an ML model of the study of a defect (r2SCAN+rVV10, against HSE06's band edges) gives interstitial Ni in Tl2SrTe2 (space group R-3m) (remark: further charges may be stable) a defect's formation energy in mid-gap, under the growth that favours it of 1.49 eV.

ML-r2SCAN+rVV10 with HSE06 band edges gives F at the Te position in Sc2BaTe4 (space group Pnma) (at the defect's most favorable μ limit) (remark: further charges may be stable) a formation energy with Fermi level in mid gap of 0.98 eV.

an ML model of the study of a defect (r2SCAN+rVV10, against HSE06's band edges, with one trapped carrier's self-interaction removed) predicts that Mg on Al's site in Al2Te2Se (space group Cc) (remark: further charges may be stable) has a defect's formation energy in mid-gap, under the growth that favours it of 0.33 eV.

ML-r2SCAN with HSE06 band edges predicts that an interstitial H atom in Sc2O3 (space group Ia-3) (at the defect's most favorable μ limit) (remark: further charges may be stable) has a formation energy with Fermi level in mid gap of 1.04 eV.

ML-r2SCAN+rVV10 with HSE06 band edges predicts that Br at the S position in TlGeS2 (space group Pnma) (at the defect's most favorable μ limit) (remark: further charges may be stable) has a formation energy with Fermi level in mid gap of 0.59 eV.

ML-r2SCAN with HSE06 band edges gives an O-site vacancy in Ag2Zn(H2V2O7)2·2H2O (space group P-1) (at the defect's most favorable μ limit) (remark: further charges may be stable) a formation energy with Fermi level in mid gap of 2.04 eV.

ML-r2SCAN with HSE06 band edges gives Li at the Zn position in Zn3P2 (space group Ia-3) (at the defect's most favorable μ limit) (remark: further charges may be stable) a formation energy with Fermi level in mid gap of -0.12 eV.

ML-r2SCAN+rVV10 with HSE06 band edges gives Y at the Tb position in Zr2TmTb3S10 (space group Pnma) (at the defect's most favorable μ limit) (remark: further charges may be stable) a formation energy with Fermi level in mid gap of 0.01 eV.

ML-r2SCAN+rVV10 with HSE06 band edges predicts that Cl on O's site in Sn2O3 (space group R-3) (in the growth that favours it most) (remark: further charges may be stable) has a formation energy with Fermi level in mid gap of 1.56 eV.

an ML model of the study of a defect (r2SCAN+rVV10, against HSE06's band edges) predicts that an interstitial Cl atom in CdMgGe2AsP3 (space group P1) (remark: further charges may be stable) has a defect's formation energy in mid-gap, under the growth that favours it of 3.28 eV.

an ML model of the study of a defect (r2SCAN+rVV10, against HSE06's band edges) gives Br on Te's site in MgTe (space group P63/mmc) (remark: further charges may be stable) a defect's formation energy in mid-gap, under the growth that favours it of -0.40 eV.

an ML model of the study of a defect (r2SCAN, against HSE06's band edges) gives an interstitial H atom in ScAsO4 (space group I41/amd) (remark: further charges may be stable) a defect's formation energy in mid-gap, under the growth that favours it of 0.92 eV.